Estimates, from a fitted model

For each compound: ML-estimated band gap [electron-volts]; ML-estimated energy of formation [eV/atom]; ML-estimated H_V [GPa]; ML-estimated static dielectric constant
BaY2Pd0.8Ru0.2O5 = 1.97 -3.04 8 20
Ca3WO5Br0.1Cl1.9 (Pnma, no. 62) = 4.33 -2.87 3.0 8
zinc nickel oxide Zn0.4Ni0.6O = 3.64 -1.46 5.9 14
K2ZnSn2O6 = 3.55 -1.92 5.3 10
AgAsSO = 2.42 -0.58 1.3 19
sodium indium tin selenide Na2In2SnSe6 = 2.20 -0.78 1.4 10
Cd0.06In0.94Te0.1As0.9 = 0.53 -0.28 3.4 15
sodium palladium silicide Na4Pd4Si19 = 0.91 -0.22 6.2 15
RbNbS2O7 = 3.77 -1.98 2.9 13
HfS0.1Se1.9 = 1.20 -1.49 1.9 32
cesium tin phosphide Cs5SnP3 = 1.14 -0.54 1.5 11
K5Nb6Se4IO29 = 3.45 -2.08 3.6 22
BaBeTeF = 2.84 -2.22 2.9 11
Cs3Sb0.7Bi1.3Cl9 = 2.85 -1.60 0.70 12
Sb2Se2.8S0.2 = 1.16 -0.26 0.8 80
FeS2N2O2 = 2.39 -0.40 2.4 6.2